# Predictions of a model fitted to DFT for known or invented materials (not simulated directly)

## BiGa3S6 (space group P21/m), neutral S vacancy, S-rich
ML-r²SCAN+rVV10 results
formation energy: 1.78 eV